Estimated by a model fitted to DFT

formula; theory; remark; work of separation [J/m²]
fluorite-type RaF2(111) covered by rhombohedral MgAl2Se4(0001); estimated r2SCAN+rVV10; -; 0.56
tetragonal K2MgH4(001) covered by rock-salt NbN(100); estimated r2SCAN+rVV10; this method failed a lab check: work of separation; 0.58
P21/m ZrTe3(10-1) on F-43m GaAs(110); estimated r2SCAN+rVV10; this method failed a lab check: work of separation; 0.71
film of Ga(010) on Si-terminated 312 MAX-type Ti3SiC2(0001); estimated r2SCAN+rVV10; this method has passed no lab check, and failed one on pairs that react; 2.12
cubic perovskite RbCaF3(100) covered by cubic BaF2(111); estimated r2SCAN+rVV10; -; 0.48
rhombohedral NaBiO3(0001) covered by hexagonal ScAl3C3(0001); estimated r2SCAN+rVV10; -; 3.68
marcasite-type NiSb2(010) covered by FeB-type ZrGe(001); estimated r2SCAN+rVV10; -; 1.45
hexagonal Na3Sb(0001) covered by face-centered cubic Rh(110); estimated r2SCAN+rVV10; this method failed a lab check: work of separation; 1.59
tetragonal Ba2TiSi2O8(100) covered by hexagonal BN(0001); estimated r2SCAN+rVV10; -; 0.31
bcc Cr(110) covered by hexagonal TaB2(10-11); estimated r2SCAN+rVV10; -; 4.65
tetragonal Ba2HfS4(110) covered by rutile-type IrO2(100); estimated r2SCAN+rVV10; this method failed a lab check: work of separation; 1.61
rhombohedral NaLuS2(10-14) covered by Pu2C3-type Y2C3(110); estimated r2SCAN+rVV10; this method failed a lab check: work of separation; 1.31
stannite-type Cu2CdGeTe4(110) covered by tetragonal CuGaTe2(110); estimated r2SCAN+rVV10; -; 0.72
orthorhombic Ni2Si(001) covered by Co2Si-type Ni2Ge(001); estimated r2SCAN+rVV10; -; 5.06
Im-3m Ta(100) on Pnma LaInO3(100); estimated r2SCAN+rVV10; this method failed a lab check: work of separation; 3.25
orthorhombic SrCaGe(100) covered by hexagonal MgTe(10-10); estimated r2SCAN+rVV10; -; 0.83
P63/mmc VP(10-10) on I4/mmm VNi3(001); estimated r2SCAN+rVV10; -; 4.11
Pm-3m NbIr3(110) on Fm-3m K2Te(111); estimated r2SCAN+rVV10; this method failed a lab check: work of separation; 1.4
WC-type ZrTe(11-20) covered by hexagonal AuSn(0001); estimated r2SCAN+rVV10; -; 1.87
film of Sr(001) on baryte-type BaSO4(100); estimated r2SCAN+rVV10; this method failed a lab check: a work of adhesion's change between two substrates; 0.9
rhombohedral Al2O3(0001) covered by cubic Ir(111); estimated r2SCAN+rVV10; this method failed a lab check: work of separation; 1.85
hexagonal AlN(10-10) covered by orthorhombic Pt2Ge3(100); estimated r2SCAN+rVV10; this method failed a lab check: work of separation; 1.85
rhombohedral LaCuO2(01-12) covered by orthorhombic Bi2S3(100); estimated r2SCAN+rVV10; -; 0.48
defect chalcopyrite ZnIn2Te4(100) covered by cubic CoSi(100); estimated r2SCAN+rVV10; this method failed a lab check: work of separation; 0.96
tetragonal MnPd(101) covered by orthorhombic IrSi(010); estimated r2SCAN+rVV10; -; 3.21
TaN(10-10) [P-6m2] covered by bcc Cs(110); estimated r2SCAN+rVV10; -; 1.12
P63/mmc Ti(0001) on I41/amd YVO4(110); estimated r2SCAN+rVV10; this method failed a lab check: work of separation; 2.72
tetragonal YSi2(001) covered by orthorhombic PtGe2(101); estimated r2SCAN+rVV10; -; 2.02
C2/c ZnSiO3(100) on Pnma GdAlO3(110); estimated r2SCAN+rVV10; -; 1.95
Sc(0001) on N-ended TaN(11−21) (ε-TaN structure); estimated r2SCAN+rVV10; this method has passed no lab check, and failed one on pairs that react; 4.47
film of TiAl(101) on molybdenum disilicide-type MoSi2(101); estimated r2SCAN+rVV10; this method has passed no lab check, and failed one on pairs that react; 3.46
cubic HoTe(100) covered by ε-Cu15Si4(100); estimated r2SCAN+rVV10; -; 1.73